At the ML-r²SCAN level, Ag3 K6 S12 Ta2 V1 (Fddd, #70) shows a B/G ratio of 2.28.
At the ML-r2SCAN+rVV10 shifted to the HSE06 gap level, N4 O17 Sn3 Zn3 (P212121, #19) shows an ideal PCE at 0.5 μm absorber thickness (direct transitions only) of 0.1 %.
At the ML-r²SCAN level, Ag11 Ba5 Sc1 Zn7 (Pn-3, #201) shows a transverse wave speed c_T of 1.52 km/s.
According to ML-r²SCAN, Ag1 O2 Sb1 (C2/c, #15) has a predicted electronic band gap E_g with SOC included of 1.77 eV.